A fitted model's guesses for materials that may not exist (not simulated directly).

Within ML-HSE06, MnEuCsO$_{3}$ (Cmcm) is found to have an estimated band gap of 1.18 eV.

BaS$_{2}$O$_{6}$F$_{2}$ (P-3m1) was studied in ML-HSE06, where its estimated band gap equals 7.62 eV.

Sn$_{2}$Ga$_{2}$Sr$_{2}$Ba (Immm) was studied in ML-HSE06, where its estimated band gap equals 0.00 eV.

Within ML-HSE06, Mg$_{3}$Ba$_{2}$O$_{5}$ (C2/m) is found to have an estimated band gap of 4.27 eV.

Within ML-HSEsol, NaTiHF$_{6}$ (P-1) is found to have an estimated band gap of 7.08 eV.

Within ML-HSE06, Ba$_{4}$LiB$_{3}$N$_{6}$ (Im-3m) is found to have an estimated band gap of 3.19 eV.

Within ML-GW (G₀W₀@HSE06), Na2ZnTiO4 (Pc) is found to have an estimated band gap of 6.68 eV.

CrSc$_{2}$ZnO$_{6}$ (Pmc2$_{1}$) was studied in ML-HSE06, where its estimated band gap equals 2.33 eV.

Mo$_{4}$La$_{3}$O$_{12}$ (P1) was studied in ML-HSE06, where its estimated band gap equals 1.13 eV.

C$_{12}$H$_{13}$Cl$_{2}$OP (Cc) was studied in ML-HSE06, where its estimated band gap equals 4.87 eV.

Within ML-HSE06, In3Cu2Sb4 (C2/m) is found to have an estimated band gap of 0.00 eV.

Within ML-HSE06, Zr$_{6}$Ta$_{2}$TeMo$_{2}$W$_{3}$O$_{35}$ (P1) is found to have an estimated band gap of 4.20 eV.

Within ML-HSE06, NaRb$_{3}$Si$_{4}$Te$_{6}$S$_{6}$ (R3m) is found to have an estimated band gap of 1.96 eV.

SnTi$_{3}$Sc$_{4}$O$_{14}$ (R-3m) was studied in ML-DD-RSH-CAM with spin-orbit coupling, where its estimated band gap equals 5.16 eV.

ScNpMg$_{2}$Te$_{2}$O$_{11}$ (P3m1) was studied in ML-HSE06, where its estimated band gap equals 2.13 eV.

SnZnNiO$_{4}$ (Imma) was studied in ML-HSE06, where its estimated band gap equals 2.72 eV.

Within ML-HSE06, P$_{14}$H$_{16}$O$_{3}$ (P2$_{1}$/m) is found to have an estimated band gap of 3.88 eV.

Within ML-DD-r²SCANH with spin-orbit coupling, AlKO$_{2}$ (I-42d) is found to have an estimated band gap of 8.27 eV.

MoScBa$_{2}$O$_{6}$ (I4/mmm) was studied in ML-HSE06, where its estimated band gap equals 1.12 eV.

Within ML-HSE06, MoZnO$_{4}$ (C2/c) is found to have an estimated band gap of 4.17 eV.

Within ML-HSE06, SrSbPb$_{3}$F$_{13}$ (I4$_{1}$/a) is found to have an estimated band gap of 5.53 eV.

Within ML-HSE06, Cu3HgMg2GaSiTe8 (P2) is found to have an estimated band gap of 1.30 eV.

Within ML-HSE06, Ag$_{6}$Cu$_{3}$Nb$_{3}$Te$_{4}$S$_{8}$ (I4/mmm) is found to have an estimated band gap of 1.07 eV.

Mo$_{2}$RhO$_{6}$ (Pnnm) was studied in ML-HSE06, where its estimated band gap equals 0.22 eV.

Within ML-HSE06, BaFe4P12 (Im-3) is found to have an estimated band gap of 0.00 eV.

Within ML-HSE06, WMgNa$_{4}$O$_{6}$ (C2) is found to have an estimated band gap of 4.97 eV.

Within ML-HSE06, Cs2Cu2MgI3Br3 (P1) is found to have an estimated band gap of 3.52 eV.

Na2MgSc7Cl16 (Fd-3m) was studied in ML-HSE06, where its estimated band gap equals 0.23 eV.

Within ML-HSE06, Sr4Y3Lu2Se8 (P3m1) is found to have an estimated band gap of 0.00 eV.

GaSc$_{3}$S$_{2}$ (Cmce) was studied in ML-HSE06, where its estimated band gap equals 0.00 eV.

Al2SiGePd16 (Amm2) was studied in ML-HSE06, where its estimated band gap equals 0.00 eV.

Within ML-HSE06, NaFrSe$_{3}$ (Cmc2$_{1}$) is found to have an estimated band gap of 1.65 eV.